Surrogate-model predictions

{"formula": "Pm-3m ErMg(100) on Pnma LaFeO3(100)", "xc": "ML-predicted r²SCAN+rVV10", "remark": "this method failed a lab check: work of separation", "work of separation per unit area [J/m^2]": 2.92}
{"formula": "fcc Al(100)/chalcopyrite-type CuPN2(101)", "xc": "ML-predicted r²SCAN+rVV10", "remark": "this method failed a lab check: work of separation", "work of separation per unit area [J/m^2]": 2.74}
{"formula": "C49 ZrSi2(001)/hexagonal BaAg5(10-10)", "xc": "ML-predicted r²SCAN+rVV10", "work of separation per unit area [J/m^2]": 1.8}
{"formula": "trigonal Ag2BaS2(0001)/rhombohedral SbI3(0001)", "xc": "ML-predicted r²SCAN+rVV10", "work of separation per unit area [J/m^2]": 0.45}
{"formula": "perovskite Ti3AlC(100)/L21 Co2FeAl(110)", "xc": "ML-predicted r²SCAN+rVV10", "work of separation per unit area [J/m^2]": 3.86}
{"formula": "P63/mmc Pm(0001) on P-3m1 MgBr2(0001)", "xc": "ML-predicted r²SCAN+rVV10", "remark": "this method failed a lab check: work of separation", "work of separation per unit area [J/m^2]": 0.73}
{"formula": "cubic LaTe(100)/rock-salt NdTe(100)", "xc": "ML-predicted r²SCAN+rVV10", "work of separation per unit area [J/m^2]": 1.2}
{"formula": "rutile IrO2(110)/cubic LaZn(110)", "xc": "ML-predicted r²SCAN+rVV10", "work of separation per unit area [J/m^2]": 4.28}
{"formula": "hexagonal TaSi2(0001)/hexagonal Pm(0001)", "xc": "ML-predicted r²SCAN+rVV10", "work of separation per unit area [J/m^2]": 3.2}
{"formula": "Fm-3m Co2FeAl(100) on C2/m NbSb2(001)", "xc": "ML-predicted r²SCAN+rVV10", "work of separation per unit area [J/m^2]": 3.8}
{"formula": "R-3c Ti2O3(01-12) on P-3m1 SiTe2(01-11)", "xc": "ML-predicted r²SCAN+rVV10", "work of separation per unit area [J/m^2]": 0.99}
{"formula": "rock-salt PaN(100)/tetragonal BaTe2(101)", "xc": "ML-predicted r²SCAN+rVV10", "remark": "this method failed a lab check: work of separation", "work of separation per unit area [J/m^2]": 1.55}